Crystal & Space group & Case & Method & Result \\
\hline
Rb$_2$Sn$_2$O$_3$ & I2$_1$3 & - & ML-r²SCAN shifted to the HSE06 gap with spin–orbit coupling & static refractive index n(0) 2.13 \\
Ti$_2$CrPdWAu & C2 & - & ML-r2SCAN & reflectivity at 650 nm 57.8 % \\
Ta$_4$GeB$_3$ & P6$_3$/mmc & - & ML-r2SCAN & width of the hyperbolic region 0.000 eV \\
Sr$_2$CsO$_2$F & R$\bar{3}$m & - & ML-r2SCAN & Θ$_D$ 293 K \\
Ba$_2$S$_3$AgGe$_4$ & P$\bar{4}$m2 & neutral V$_{Ba}$, Ba-rich & ML-r2SCAN & total moment difference (final − initial) 0.00 Bohr magnetons \\
YbCdIn & P-62m & - & ML-r2SCAN & heat of formation with spin-orbit effects included -0.49 eV/atom \\
K$_2$Mg$_2$Te$_2$O & Cmc2$_1$ & - & ML-r²SCAN with spin–orbit coupling & r2SCAN-calculated gap including spin-orbit effects 2.94 eV \\
CoGeN$_2$ & Pna2$_1$ & - & ML-r²SCAN+rVV10 & elastic modulus 219 GPa \\